# Neural-network predictions for real and hypothetical materials (not simulated directly)

At the ML-r2SCAN with HSE06 band edges level, an Al dopant on a Si site (Al_Si) in Be2Si2SbP3 in C2 (remark: further charges may be stable) shows a (0/−) level's depth below the conduction band minimum of 1.3 eV.

At the ML-r2SCAN with HSE06 band edges level, a Ni dopant on a Be site (Ni_Be) in Ag2BeSiS4 in P-1 (remark: further charges may be stable) shows a (0/−) level's depth below the conduction band minimum of 1.2 eV.

According to ML-r2SCAN+rVV10 with HSE06 band edges, a Th vacancy defect (Vac_Th) in radium copper thorium sulfide (RaCu2ThS4) in Cm (remark: further charges may be stable) has a (0/−) level's depth below the conduction band minimum of 1.5 eV.

At the ML-r2SCAN with HSE06 band edges level, a Nb dopant on a Ti site (Nb_Ti) in lithium calcium titanium nitride (Li4Ca3Ti5N10) in P-1 (remark: further charges may be stable) shows a (0/−) level's depth below the conduction band minimum of 0.0 eV.